| Formula | Space group | Functional | Result |
|---|---|---|---|
| SnTl₆Br₈ | R-3 | ML-r²SCAN+rVV10 | effective hole mass 2.5 m₀ |
| Pd(AsO4)(OH) | Cm | ML-r2SCAN meta-GGA | effective hole mass 2.8 m₀ |
| Ruddlesden-Popper Zr₃Ba₄S₁₀ | I4/mmm | ML-r²SCAN+rVV10 | effective hole mass 1.4 m₀ |
| BaLi₂GeO₄ | P3₁21 | ML-r2SCAN meta-GGA | effective hole mass 6 m₀ |
| Cu3Ga3Si5As8Se4 | C2 | ML-HSE06 with spin-orbit coupling where it matters, averaged at 300 K, over all directions | direction-averaged hole mass from HSE06 0.4 m₀ |
| Sr3Se2I2 | C2/m | ML-r²SCAN+rVV10 | effective hole mass 1.4 m₀ |
| ScK₂RbF₆ | R3 | ML-r2SCAN meta-GGA | effective hole mass 39 m₀ |
| CrLiGeS₃ | Cmcm | ML-r2SCAN meta-GGA | effective hole mass 0.9 m₀ |
| BeCdTe₂ | Cc | ML-r²SCAN+rVV10 | effective hole mass 0.5 m₀ |
| Mn₂CaAsP | I4/mmm | ML-r2SCAN meta-GGA | effective hole mass 1.0 m₀ |
| Np₃Na₄Ge₄O₁₇ | C2/m | ML-r2SCAN meta-GGA | effective hole mass 15 m₀ |
| C₈H₁₅N₃O₃S | P-1 | ML-r²SCAN+rVV10 | effective hole mass 10 m₀ |
| AcP5 | P21/m | ML-r²SCAN, without spin-orbit coupling, averaged at 300 K | average effective mass of holes 0.8 m₀ |
| C₃₈H₈F₂₀Mo₂N₂O₈ | P-1 | ML-r²SCAN+rVV10 | effective hole mass 15 m₀ |
| C₁₄H₈CuF₄S₂ | C2/c | ML-r²SCAN+rVV10 | effective hole mass 9 m₀ |
| AlAgBa₂S₄ | P2₁/c | ML-r²SCAN+rVV10 | effective hole mass 1.4 m₀ |